Rough figures, taken from calculations and perturbed at random.

Applied to a defect pair of Sr on the Zr site and La on the Zr site (Sr(Zr)–La(Zr)) in m-ZrO2 (remark: the host may rearrange around La_Zr–Sr_Zr(0); the host may rearrange around Sr_Zr(0)), approximate PBE0 gives the binding energy (positive if they attract) (La_Zr(0) + Sr_Zr(0) → La_Zr–Sr_Zr(0)) as 1.0 eV.
The approximate r²SCAN prediction for the binding energy (positive if they attract) (S_C(+2) + N_i(-1) → S_C–N_i(+1)) of S on C's site next to interstitial N in 4H-SiC (P63mc) (remark: N_i can rearrange into a lower defect) is 1.49 eV.
For a defect pair of Ge on the Si site and B on the C site (Ge(Si)–B(C)) in 4H-SiC, we find the approximate HSE06 binding energy (positive if they attract) (Fermi level at the conduction band's bottom) to be about 0.09 eV.
For reference, the approximate HSE06 binding energy (positive if they attract) (W_In(+3) + H_i(+1) → W_In–H_i(+4)) for a defect pair of the H interstitial and W on the In site (H(i)–W(In)) in InGaZnO4 (P2/m, no. 10, atomically ordered alloy) (remark: W_In–H_i(+4) may not be converged; W_In(+3) may not be converged) is about -0.88 eV.
The approximate PBE0 functional places the binding energy (positive if they attract) (H_i(-1) + H_i(-1) → H_i–H_i(-2)) for a defect pair of the H interstitial and the H interstitial (H(i)–H(i)) in beta-Si3N4 (P6_3/m, no. 176) at about -0.33 eV.
Q: What is the approximate r²SCAN binding energy (positive if they attract) (N_O(+2) + F_i(0) → N_O–F_i(+2)) for a defect pair of the F interstitial and N on the O site (F(i)–N(O)) in monoclinic HfO2 (remark: N_O–F_i(+2) can rearrange into a lower defect; the host may rearrange around N_O–F_i(+2); N_O–F_i can rearrange into a lower defect; the host may rearrange around F_i(0); F_i can rearrange into a lower defect)? A: 1.33 eV.
When a defect pair of Sr on the Zr site and Cl on the O site (Sr(Zr)–Cl(O)) in m-ZrO2 (remark: Cl_O–Sr_Zr(+1) has rearranged away from the named sites; the host may rearrange around Cl_O–Sr_Zr(+1); the host may rearrange around Sr_Zr(0)) is treated with approximate PBE0, the binding energy (positive if they attract) (Cl_O(+1) + Sr_Zr(0) → Cl_O–Sr_Zr(+1)) is about 0.8 eV.
The short answer is that the approximate r²SCAN binding energy (positive if they attract) (F_O(+1) + v_Mg(-2) → F_O–v_Mg(-1)) for F on O's site next to a vacancy of Mg in MgO (Fm-3m) is about 1.7 eV.
With the approximate HSE06 functional, the binding energy (positive if they attract) (Al_Si(-1) + B_Si(-1) → Al_Si–B_Si(-2)) for Al on Si's site next to B on Si's site in Si2N2O (Cmc21) works out to -0.6 eV.
If you need the binding energy (positive if they attract) (Fermi level at mid-gap) for a defect pair of the F interstitial and substitutional Sn (F(i)–Sn(Ge)) in α-Ge, approximate HSE06 gives about 0.30 eV.
For a system consisting of a defect pair of F on the C site and As on the Si site (F(C)–As(Si)) in 4H-SiC, the approximate HSE06 binding energy (positive if they attract) (Fermi level at the valence band's top) is -0.9 eV.
The approximate HSE06 data give the binding energy (positive if they attract) (Ga_Al(0) + Mg_Al(+1) → Ga_Al–Mg_Al(+1)) for Ga on Al's site next to Mg on Al's site in θ-Al2O3 (C2/m) as -0.05 eV.
Approximate HSE06 | a defect pair of the N interstitial and P on the Si site (N(i)–P(Si)) in 4H-SiC (remark: N_i can rearrange into a lower defect) | binding energy (positive if they attract) (P_Si(+1) + N_i(+1) → P_Si–N_i(+2)) | about -0.34 eV
